BiPtSb in #11 | ML-r2SCAN+rVV10 | predicted electronic band gap: 0.00 eV
CaNb₄VO₁₂ in #1 | ML-r2SCAN+U | predicted electronic band gap: 0.70 eV
La6Mg3Zn in P21/m | ML-DFT-r2SCAN | predicted electronic band gap: 0.00 eV
ordered Ag₂GeTe₂Se₀.₅S₀.₅ in #19 | ML-DFT-r2SCAN | predicted electronic band gap: 0.54 eV
Sr3B2S6 in R-3c | ML-vdW-DF3-opt2 | predicted electronic band gap: 2.62 eV
Ba₃CaCN₄ in #12 | ML-DFT-r2SCAN | predicted electronic band gap: 1.21 eV
Sc₈Ti₄Pt in #64 | ML-DFT-r2SCAN | predicted electronic band gap: 0.00 eV
HfBe5 in P6/mmm | ML-DFT-r2SCAN | predicted electronic band gap: 0.00 eV